Surrogate-model predictions for real and hypothetical materials (not first-principles results):

La16Bi16O47S [P1]
functional: ML-r2SCAN meta-GGA
ionic permittivity: 19.5

Lu(OH)2Cl [P21/m]
functional: ML-r2SCAN and r2SCAN+rVV10
ionic permittivity: 6.1